A fitted model's guesses.

According to ML-DFT-r2SCAN, the (21̄1̄3) facet of FeIn₃O₆ in R3, #146 has a surface energy of 1.4 J m-2. According to ML-DFT-r2SCAN, the (110) facet of SrSb₂Y₂O₉ in Cmc2₁, #36 has a surface energy of 1.3 J m-2. At the ML-DFT-r2SCAN level, the TaSn₂/6H-SiC (0001) interface shows an interfacial energy σ of 1.8 J m-2. At the ML-r2SCAN+rVV10 level, the (213) facet of BaSe₂ (barium diselenide) in I4/mcm, #140 shows a surface energy of 0.6 J m-2.